Estimates, from a fitted model

Each compound, then its ML-estimated band gap [eV]
Sr0.1Ga2Hg0.9Se4: 2.0
H9Li2Re: 5.0
GaSb0.1As0.9: 1.1
C4H2NSe: 3.1
Br3H2NaO9: 5.4
cubic CsK2N (Fm-3m): 1.1
orthorhombic Li2CdSiS3.9Se0.1 (Pmn21): 3.6
Ba2As1.64Sb0.36Se5: 1.4
InS3Tl3: 1.7
Si0.6Ga0.4: 0.9
Pr1.92Sm0.08SnS5: 1.5
Rb5Sb7Zn8: 0.67
monoclinic Lu2O7S2 (C2/m): 6.4
Cl3Tl: 3.4
tetragonal Cu1.85Zn0.66Cd0.396Hg0.044SnS4.1 (I-4): 1.3
Ag8EuGe5Ni2S17: 1.7
tetragonal Fe3O8Ta2 (I41/a): 2.1
Br6Cs2Re: 2.1
CdN1.85Hg0.15H6Cl2: 4.4
O10Te2Ti2Zr: 3.3
rhombohedral Bi2Te1.99S0.01Se (R-3m): 0.26
Ga0.69Y0.31N: 3.1
Zn0.49Cd2.51P2: 0.8
In2Sb0.25Bi2.75Se7I: 1.2